- crystalline Ir₃Y on an a-ZrO₂ substrate, interfacial oxygen 7 nm⁻²: ML-r2SCAN meta-GGA (remark: a learned potential made the glass) unrelaxed work of adhesion 3.63 J/m^2
- Ba₃Rh on an a-SiO₂ substrate: ML-r2SCAN meta-GGA (remark: a learned potential made the glass) unrelaxed work of adhesion 2.38 J/m^2
- Nb₃Tl on an a-Al₂O₃ substrate: ML-r2SCAN meta-GGA (remark: a learned potential made the glass) unrelaxed work of adhesion 1.00 J/m^2
- Ba₃Be on an a-HfSiO₄ substrate, interfacial oxygen 2 nm⁻²: ML-r2SCAN meta-GGA (remark: a learned potential made the glass) unrelaxed work of adhesion 2.53 J/m^2